## monoclinic strontium thorium scandium nitride SrTh₅Sc₄N₁₀ (C2/m)
ML-r2SCAN+rVV10 results
net magnetization: 0.00 Bohr magnetons per atom